Estimates from a network trained on simulations (not first-principles results):

formula & space group & case & theory & remark & formation energy with Fermi level in mid gap [eV] \\
\hline
ordered Ge0.3125Si0.6875 & No. 8 & platinum incorporated on the germanium sublattice, in the growth that favours it most & ML-r2SCAN with HSE06 band edges & further charges may be stable & 2.25 \\